- NbMoC (Fdd2), (010) surface: ML-DFT (r2SCAN) work function 3.93 eV
- IrYHf(010) (Fmmm): ML-DFT (r2SCAN) work function 3.14 eV